At the ML-r²SCAN+rVV10 level, monolayer TiS3 on NiSi2(111) shows an energy per unit area to separate the interface into unrelaxed slabs of 0.62 J/m^2. According to ML-r2SCAN meta-GGA, amorphous Te37As30Al23Se10 (remark: a learned potential made the glass) has an ε_s of 15.3. According to ML-r2SCAN meta-GGA, Y3Al on amorphous HfO2 (remark: a learned potential made the glass; this method failed a lab check) has an eWF of 3.29 eV. According to ML-r2SCAN meta-GGA, Ba2ZnRhO6 (Fm-3m) has a predicted energy band gap of 0.32 eV.